Ba<sub>2</sub>Sr<sub>4</sub>Ca<sub>3</sub>N<sub>6</sub> (space group P-43n); ML-r2SCAN+rVV10 (remark: without LO-TO splitting); top zone-centre optical mode 468 cm^-1
GaAsSb (Sb content 93.75%)–InGaSb (In content 6.25%) heterointerface, (001) orientation, at the in-plane lattice constant of GaSb; ML-HSE06 + SOC (remark: this method failed a lab check); conduction band offset of In<sub>0.0625</sub>Ga<sub>0.9375</sub>Sb with respect to GaAs<sub>0.0625</sub>Sb<sub>0.9375</sub> 0.04 eV